Machine-learning estimates, not calculations

alpha-quartz SiO2 [P3221], interstitial Cu next to interstitial Fe; ML-predicted HSE06; complex binding energy with E_F at the conduction band's bottom: 0.7 eV
baddeleyite-type HfO2, F_O-Na_i complex; surrogate HSE06; complex binding energy, F_O(0) + Na_i(-1) → F_O–Na_i(-1): 0.62 eV
w-AlN, Cl occupying one N site with the Mn interstitial as its nearest neighbour; ML-HSE06; binding energy associated with Cl_N(0) + Mn_i(-1) → Cl_N–Mn_i(-1): 0.88 eV
baddeleyite (ZrO2), nearest-neighbor pair of an O atom occupying a Zr site and an Al atom occupying a Zr site; ML-HSE06 (remark: shallow levels aren't counted); distance of the 0/-1 level below the conduction band: 3.52 eV